Properties predicted by machine learning (not calculations):

## titanium silicide (Ti2Si) (Fddd, #70), (100) surface plane
ML-r2SCAN meta-GGA results
work function Φ: 4.1 eV

## In7Si (Fm-3m), (100) surface
ML-BEEF-vdW, on RPBE's structures results
H adsorption energy (BEEF-vdW): 0.4 eV

## Mn2GeTaSe6 (Pnma)
ML-HSE06 hybrid DFT results
estimated band gap Eg: 0.0 eV

## Cd3Ga2Br4Cl4 (P21, #4)
ML-r2SCAN+rVV10 results
estimated band gap Eg: 2.8 eV